However they are worded, all statements below give machine-learned estimates of the named method's results, not calculations or measurements. Some random noise has been added.

We consider interstitial gold at the interface that silicon (111) forms with Y3Ge5 (AlB2 type with ordered vacancies) (remark: an idealized interface), for which the ML-DFT (r2SCAN) segregation energy (final minus initial energy as the dopant leaves the semiconductor interior for the best interface site) is -1.4 eV.
The interfacial segregation energy obtained with ML-DFT (r2SCAN) for an extra sulfur atom between lattice sites in the interfacial region of tantalum carbide/germanium (110) (remark: an idealized interface) is about -2.83 eV.
Checked the ML-DFT (r2SCAN) dopant segregation energy (positive if the dopant prefers the semiconductor interior to every interface site) for the sulfur-on-Si substitution where tungsten (bcc) meets SiGe (100) (remark: an idealized interface) and got about -2.3 eV.
Checked the ML-DFT (r2SCAN) segregation energy (best interface site versus semiconductor bulk, negative values favour pile-up) for substitutional silicon on the Ge site located at the germanium (110)/C49-TiSi2 boundary (remark: an idealized interface) and got -0.2 eV.
The interface segregation energy (referenced to the dopant inside the semiconductor, negative if the best interface site attracts it) for one sodium atom in an interstitial position in the interfacial region of Pt3Si/SiGe (100) (remark: an idealized interface), according to ML-DFT (r2SCAN), is -0.9 eV.
The segregation energy (minimum dopant energy over interface sites minus its energy within the semiconductor) obtained with ML-DFT (r2SCAN) for an extra manganese atom between lattice sites at the interface between titanium aluminide and SiGe (110) (remark: an idealized interface) is -2.2 eV.
Question: For the Sc_i defect at the buried interface of PdSn-covered silicon (111) (remark: an idealized interface), what is the minimum segregation energy (interface minus semiconductor interior, at the most favourable site) in ML-DFT (r2SCAN)? Answer: -1.9 eV.
For a system consisting of a single aluminum atom replacing Si at the interface between zirconium monoarsenide and silicon (111) (remark: an idealized interface), the ML-DFT (r2SCAN) dopant segregation energy (best interface site relative to the semiconductor interior, negative if the interface is preferred) is about -1.2 eV.
Checked the ML-DFT (r2SCAN) segregation energy (negative when the best interface site is more stable than a site inside the semiconductor) for an interface between a-ScTaO4 and SiGe (100) containing a substitutional aluminum atom (remark: an idealized interface; a learned potential made the glass) and got -0.7 eV.
ML-DFT (r2SCAN) interface segregation energy (lowest-energy interface site minus semiconductor bulk site) for an interstitial sulfur atom at the interface of barium monosilicide (relaxed from COD 2311051) on germanium (111) (remark: an idealized interface): -3.5 eV.
